- NdGaO3 [P63cm]: ML-PBE0 (remark: without LO-TO splitting) highest zone-center phonon frequency 710 cm-1
- Sc6CuAu5 [Cmmm]: ML-DFT (r2SCAN) (remark: without LO-TO splitting) highest zone-center phonon frequency 234 cm-1
- SnHgPdF8 (tin mercury palladium fluoride) [No. 60]: ML-DFT (r2SCAN) static dielectric constant 6.6
- K2LaScMo24S52 [No. 1]: ML-DFT (r2SCAN) predicted band gap 0.78 eV